Zr in Al at 650 K
functional: ML-r2SCAN
GB segregation free energy: -0.43 eV

barium in gold at 400 K
functional: ML-r2SCAN
GB segregation free energy: -1.71 eV

Co in Pd at 500 K
functional: ML-r2SCAN
GB segregation free energy: -0.17 eV

lanthanum in tantalum at 700 K
functional: ML-r2SCAN
GB segregation free energy: -1.33 eV

thallium in palladium at 900 K
functional: ML-r2SCAN
GB segregation free energy: -0.25 eV

Te in Ta at 650 K
functional: ML-r2SCAN
GB segregation free energy: -0.94 eV

Sn-doped hcp-Co at 850 K
functional: ML-r2SCAN
GB segregation free energy: -0.55 eV

Ca-doped hcp-Co at 600 K
functional: ML-r2SCAN
GB segregation free energy: -1.37 eV

vanadium in tungsten at 450 K
functional: ML-r2SCAN
GB segregation free energy: -0.21 eV

S in Ta at 700 K
functional: ML-r2SCAN
GB segregation free energy: -2.32 eV

nitrogen in nickel at 500 K
functional: ML-r2SCAN
GB segregation free energy: -0.89 eV

bromine in copper at 850 K
functional: ML-r2SCAN
GB segregation free energy: -1.10 eV

palladium in molybdenum at 700 K
functional: ML-r2SCAN
GB segregation free energy: -1.15 eV

germanium in palladium at 400 K
functional: ML-r2SCAN
GB segregation free energy: -0.63 eV

yttrium in aluminum at 750 K
functional: ML-r2SCAN
GB segregation free energy: -0.91 eV

fluorine in tantalum at 400 K
functional: ML-r2SCAN
GB segregation free energy: -1.49 eV

V in Ni at 400 K
functional: ML-r2SCAN
GB segregation free energy: -0.20 eV

zinc in silver at 600 K
functional: ML-r2SCAN
GB segregation free energy: -0.14 eV

iron in iridium at 600 K
functional: ML-r2SCAN
GB segregation free energy: -0.16 eV

Pd in Co at 600 K
functional: ML-r2SCAN
GB segregation free energy: -0.31 eV

Tc in hcp Co at 450 K
functional: ML-r2SCAN
GB segregation free energy: -0.22 eV

indium in silver at 850 K
functional: ML-r2SCAN
GB segregation free energy: -0.11 eV

gallium in copper at 650 K
functional: ML-r2SCAN
GB segregation free energy: -0.23 eV

rhenium in palladium at 850 K
functional: ML-r2SCAN
GB segregation free energy: -0.16 eV

Ir in Ni at 750 K
functional: ML-r2SCAN
GB segregation free energy: -0.21 eV

hydrogen in tungsten at 700 K
functional: ML-r2SCAN
GB segregation free energy: -1.40 eV

oxygen in nickel at 750 K
functional: ML-r2SCAN
GB segregation free energy: -1.29 eV

thallium in aluminum at 900 K
functional: ML-r2SCAN
GB segregation free energy: -0.73 eV

tellurium in nickel at 550 K
functional: ML-r2SCAN
GB segregation free energy: -0.93 eV

vanadium in nickel at 450 K
functional: ML-r2SCAN
GB segregation free energy: -0.20 eV

S in Ni at 500 K
functional: ML-r2SCAN
GB segregation free energy: -1.26 eV

iridium in nickel at 450 K
functional: ML-r2SCAN
GB segregation free energy: -0.22 eV